These calculated values have been blurred a little, so none is exact.

Estimated metastable charge-state transition level (2+/+) under the CBM for an In dopant on a Cd site complexed with a Cl dopant on a Te site in CdTe (approximate HSE06 hybrid DFT): 0.1 eV.
With exchange and correlation described by approximate HSE06+SOC, the E_v(Al₀.₄₃₇₅Ga₀.₅₆₂₅N) - E_v(Al₀.₆₈₇₅Ga₀.₃₁₂₅N) for Al0.4375Ga0.5625N/Al0.6875Ga0.3125N on AlN(0001) (remark: this method failed a lab check: barrier for holes) is about 0.14 eV.
Using approximate HSE06 hybrid DFT, we find that the pair binding energy (neutral pair from neutral constituents, positive means attraction) for N on Se's site next to N on Se's site in zinc-blende ZnSe (F-43m) is about -0.4 eV.
Approximate r2SCAN meta-GGA minimum segregation energy for ruthenium containing dissolved indium at 400 kelvin: about -0.79 eV.
As for Bi in place of As at the interface of In0.25Ga0.75As on GaAs(001) (0.78×10¹⁴ per cm²), the energy to transfer the dopant from the In₀.₂₅Ga₀.₇₅As interior to the interface with approximate r2SCAN meta-GGA comes out at about -0.01 eV.
For a system consisting of tetragonal Pb₂ZrTiO₆(110) [perovskite (100)] on trigonal SrMg₂Sb₂(0001), the approximate r²SCAN+rVV10 W_sep is 1.91 J m-2.
For the Ga₀.₈₇₅Al₀.₁₂₅Sb/InAs heterojunction on a (110) InAs substrate, the approximate HSE06+SOC E_c(InAs) - E_c(Al₀.₁₂₅Ga₀.₈₇₅Sb) is -0.93 eV.
The approximate r2SCAN meta-GGA prediction for the energy to transfer the dopant from the In₀.₅Al₀.₅P interior to the interface of Zn substituting for Al, Ga or In at the In₀.₅Al₀.₅P/In₀.₅Ga₀.₅P(001) interface (1.55·10¹⁴ at./cm²) is about -0.21 eV.
This section concerns interstitial N complexed with a Fe dopant on a Ga site in GaN, whose pair binding energy (Fe_Ga× + Nᵢ× -> (Fe_Ga-Nᵢ)×, positive means attraction) in approximate r2SCAN meta-GGA is about 1.35 eV.
Modelling diffusion of the N_O-V_O complex in TiSrO₃ (I4/mcm, tetragonal, q = +1) (remark: The test that the top is a first-order saddle didn't settle) with approximate r2SCAN meta-GGA, one finds that the energy of the highest-lying transition state in which the impurity atom moves is 1.86 eV.
For reference, the approximate r²SCAN+rVV10 with HSE06 band edges hole barrier height for single-layer InSe/W(111) (remark: the sheet didn't stay whole; this method failed a lab check: a barrier's change between two contacts, against spectra) is about 1.5 eV.
If you need the W_sep for cubic InSb(110) on mullite-type Bi₂Al₄O₉(010), approximate r²SCAN+rVV10 gives 0.02 J m-2.
